# Machine-learning estimates for materials that may not exist

When NaTiAl2SbO8 (P42nm) is calculated with ML-r²SCAN, the me* is 2.17 m_e.
We ran ML-r²SCAN on the (310) surface of Sc6Nb9Fe10Bi15 (C2) and found that its surface energy is 1.14 J/m².
We ran ML-r2SCAN+rVV10 on monoclinic As₃ScSe₆ (P2/m) (300 K) and found that its κ_lat without phonon-isotope scattering is 1.64 W/m-K.
We ran ML-r²SCAN on trigonal C₈CaCuMg₃ (P3m1) and found that its formation energy per atom is 0.02 eV/atom.